Estimated by a model fitted to DFT

estimated r2SCAN+rVV10 run on TiRu(100) [Pm-3m]/Pt2B(0001) [P6_3/mmc] finished: work of separation = 4.89 J/m²
estimated r2SCAN+rVV10 run on I-42d CuInSe2(101) on P63/mmc MnTe(0001) finished: work of separation = 0.54 J/m²
estimated r2SCAN+rVV10 run on PtTe2(0001) [P-3m1]/SrMnO3(111) [Pm-3m] (remark: this method failed a lab check: work of separation) finished: work of separation = 0.71 J/m²
estimated r2SCAN+rVV10 run on MoC(10-10) [P-6m2]/Rb2CaH4(001) [I4/mmm] (remark: this method failed a lab check: work of separation) finished: work of separation = 0.44 J/m²
estimated r2SCAN+rVV10 run on Ti3Se4(10-10) [P6_3/m]/CdBr2(0001) [P6_3mc] [4H polytype] (remark: this method failed a lab check: work of separation) finished: work of separation = 0.55 J/m²
estimated r2SCAN+rVV10 run on NaErS2(10-14) [R-3m]/AlInN2(010) [Pmc2_1] [wurtzite (10-10)] finished: work of separation = 0.98 J/m²
estimated r2SCAN+rVV10 run on Rh(111)/zinc blende-type SiC(110) (remark: this method failed its lab check) finished: work of separation = 4.02 J/m²
estimated r2SCAN+rVV10 run on Fm-3m HoAs(100) on Pm-3m FeCo(110) finished: work of separation = 2.4 J/m²
estimated r2SCAN+rVV10 run on P-3m1 Ag2F(01-11) on Pnma NiGe(001) finished: work of separation = 1.63 J/m²
estimated r2SCAN+rVV10 run on YSi2(001) [I4_1/amd]/Ti8C5(01-12) [R-3m] finished: work of separation = 2.86 J/m²
estimated r2SCAN+rVV10 run on K3AuO(110) [Pm-3m]/Ca2AsI(10-14) [R-3m] finished: work of separation = 0.53 J/m²
estimated r2SCAN+rVV10 run on NbC(100) [Fm-3m]/Na4OI2(001) [I4/mmm] (remark: this method failed a lab check: work of separation) finished: work of separation = 0.39 J/m²